Within ML-r2SCAN+U and HSE06, Pa2CrCu3O8 (space group R-3) is found to have a high-frequency dielectric constant of 5.23.

K2CdY4O14·2H2O (space group P-1) was studied in ML-r²SCAN, where its high-frequency dielectric constant equals 2.91.

LuAG (Lu3Al5O12) was studied in ML-HSE06, on the structure from r2SCAN, where its HSE06 electronic dielectric constant equals 3.32.

Rb3TiAlO5 (space group C2/m) was studied in ML-r2SCANh, where its high-frequency dielectric constant equals 2.75.

Ba3Ge2O7 (space group I4/mmm) was studied in ML-r²SCAN, where its high-frequency dielectric constant equals 4.32.

Within ML-r²SCAN, SrGa2Sb2 (space group P2/m) is found to have an ion-clamped dielectric constant (r²SCAN) of 14.7.

Li2MgSiS4 (space group I-4) was studied in ML-r²SCAN, where its high-frequency dielectric constant equals 3.95.

GaAl4Sb5 (space group F-43m) was studied in ML-r2SCAN and r2SCAN+rVV10, where its high-frequency dielectric constant equals 11.0.

Within ML-r²SCAN, Y3In3Si2CO15 (space group P21) is found to have an ion-clamped dielectric constant (r²SCAN) of 3.55.

Bi2ZnZrO6 (space group R3) was studied in ML-HSE06, on the structure from r2SCAN, where its HSE06 electronic dielectric constant equals 5.12.

Within ML-r²SCAN, ErYSeO6 (space group P312) is found to have an ion-clamped dielectric constant (r²SCAN) of 3.88.

MnAlSnO5 (space group Pnnm) was studied in ML-r2SCAN+U and HSE06, where its high-frequency dielectric constant equals 3.62.

Sr7Cu2Te4O21 (space group I4/mmm) was studied in ML-HSE06, on the structure from r2SCAN+U, where its high-frequency dielectric constant equals 3.76.

Li5NCl2 (space group C2/m) was studied in ML-r²SCAN, where its high-frequency dielectric constant equals 3.24.

Cs6K3GaSb4 (space group P63/mmc) was studied in ML-r2SCAN+rVV10 and PBEsol+U, where its high-frequency dielectric constant equals 6.85.

LiRu(SeO4)2 (space group C2/m) was studied in ML-r2SCAN and HSE06, where its high-frequency dielectric constant equals 3.47.